Learned estimates of DFT results (not calculations).

With ML-r2SCAN+rVV10 shifted to the HSE06 gap, we obtain for ReO2H3 [P21/c] an efficiency of an ideal solar cell 0.5 μm thick by direct absorption of 4.3 %.
With ML-r2SCAN+rVV10 shifted to the HSE06 gap, we obtain for Ca15Bi32MgO64 [C2/m] an efficiency of an ideal solar cell 0.5 μm thick by direct absorption of 1.5 %.
With ML-r2SCAN+U shifted to the HSE06 gap, we obtain for Nd5Os2O12 [P1] an efficiency of an ideal solar cell 0.5 μm thick by direct absorption of 20.3 %.
Calculations on CuInSe [P21/c] with ML-r2SCAN shifted to the HSE06 gap yield an efficiency of an ideal solar cell 0.5 μm thick by direct absorption of 14.8 %.